Rough figures, taken from calculations and perturbed at random

Task: estimate the approximate hybrid DFT (HSE06) result for interstitial H next to interstitial H in α-Al2O3 [R-3c].
Answer: binding energy (positive if they attract) (H_i(-1) + H_i(-1) → H_i–H_i(-2)) -0.8 eV

Task: estimate the approximate DFT (r2SCAN) result for Sn hopping between interstitial positions in rutile GeO2 [P42/mnm] (q = +4).
Answer: migration barrier (along [0 1 0]) 2.33 eV

Q: What does approximate hybrid DFT (HSE06) give for a defect pair of a Ti substitutional on Zr and a Ga substitutional on Zr (Ti_Zr–Ga_Zr) in monoclinic ZrO2 [P21/c]?
A: The transition level above valence band (-1/-2) is 4.48 eV.

Q: What does approximate hybrid DFT (HSE06) give for Si on Sc's site next to a vacancy of Sc in cubic Sc2O3 [Ia-3]?
A: The binding energy (positive if they attract) (Si_Sc(+1) + v_Sc(-3) → Si_Sc–v_Sc(-2)) is 0.89 eV.

Task: estimate the approximate hybrid DFT (HSE06) result for W on In's site next to a vacancy of In in InGaZnO4 [P2/m] (an ordered alloy) (remark: W_In(+3) may not be converged).
Answer: binding energy (positive if they attract) (W_In(+3) + v_In(-2) → W_In–v_In(+1)) 2.69 eV

Q: What does approximate hybrid DFT (HSE06) give for B on C's site next to Be on Si's site in 4H-SiC [P63mc] (remark: B_C–Be_Si can rearrange into a lower defect)?
A: The binding energy (positive if they attract) (between neutral defects) is 1.61 eV.

Q: What does approximate hybrid DFT (HSE06) give for Mg on Hf's site next to N on O's site in monoclinic HfO2 [P21/c] (remark: Mg_Hf–N_O(+3) has rearranged away from the named sites; the host may rearrange around N_O(+3))?
A: The binding energy (positive if they attract) (Mg_Hf(0) + N_O(+3) → Mg_Hf–N_O(+3)) is 2.91 eV.

Task: estimate the approximate hybrid DFT (HSE06) result for a defect pair of a Sn substitutional on Ge and a Ga substitutional on Si (Sn_Ge–Ga_Si) in zinc blende Si0.5Ge0.5 (long-range-ordered alloy) (remark: Sn_Ge(0) can rearrange into a lower defect).
Answer: binding energy (positive if they attract) (between neutral defects) -0.17 eV